Output of a DFT surrogate for materials that may not exist:

Q: What does ML-PBEsol give for the (101) facet of tetragonal SrZnN2 (strontium zinc nitride) (I4/mmm)?
A: The WF is 2.57 eV.

Q: What does ML-r2SCAN with HSE06 band edges give for a hafnium self-interstitial in triclinic La4Hf3O12 (lanthanum hafnium oxide) (P-1) (in the growth limit that most favours this defect) (remark: further charges may be stable)?
A: The E_form (E_F at midgap) is -1.45 eV.

Task: estimate the ML-r2SCAN result for tetragonal BaGaGe (barium gallium germanide) (P4/mbm).
Answer: ΔE_f -0.55 eV per atom

Task: estimate the ML-r2SCAN+U and PBEsol+U result for triclinic Ba2Sr4V3Sb3O18 (P1).
Answer: electronic contribution to the dielectric constant 5.43

Task: estimate the ML-r2SCAN result for Sr2HI2F (P4/nmm).
Answer: ΔE_f -2.28 eV per atom

Task: estimate the ML-r2SCAN+rVV10 result for monoclinic C12H8RuBr2P2 (C2/m).
Answer: CBM effective mass 3.9 m0

Q: What does ML-r2SCAN+rVV10 give for bilayer ScSbSe4 (remark: this method failed a lab check)?
A: The energy per unit area required to separate the layers is 0.293 J/m^2.

Q: What does ML-r2SCAN+rVV10 with HSE06 band edges give for a film of Co(0001) on YTaO4(−111)?
A: The n-SBH is 1.86 eV.

Q: What does ML-r2SCAN give for Y3Pt2Zn4 (C2/m)?
A: The intraband plasma frequency is 4.23 eV.

Task: estimate the ML-r2SCAN+rVV10 with HSE06 band edges result for P42/ncm AuBr(001) on Cc Cu2SiSe3(010).
Answer: valence-band offset (AuBr minus Cu2SiSe3) -0.20 eV

Task: estimate the ML-r2SCAN result for hexagonal DyIr3B2 (dysprosium iridium boride) (P6/mmm).
Answer: bulk modulus 266 GPa

Q: What does ML-r2SCAN give for Fe3SiC (Cmcm)?
A: The estimated VBM–CBM gap is 0.00 eV.

Q: What does ML-r2SCAN give for an amorphous SiO2/HfO2 gate stack with 75% B–25% W oxide dipole layer (remark: a learned potential made the glass; this method failed a lab check; the HfO2 is largely crystalline)?
A: The change in threshold voltage is -0.197 V.

Task: estimate the ML-r2SCAN+rVV10 result for amorphous Hf19.2B10.1Sc4.3La2.5O63.8 (remark: a learned potential made the glass).
Answer: Young's modulus E 117 GPa

Task: estimate the ML-r2SCAN result for monoclinic Na4Np2Cd3F18 (sodium neptunium cadmium fluoride) (P2_1) (T = 300 K).
Answer: lattice thermal conductivity κ_l in the absence of isotopic disorder 0.95 W/(m·K)

Task: estimate the ML-r2SCAN result for amorphous Ca23.4Hf14.2Ga4.2O58.2 (remark: a learned potential made the glass).
Answer: static k value 14.9